{"compound": "RbB13C3", "space_group": "No. 36", "system": "carbon-site iron, in the growth limit that most favours this defect", "method": "ML-r2SCAN with HSE06 band edges", "remark": "further charges may be stable", "E_form (EF at midgap) [eV]": 3.3}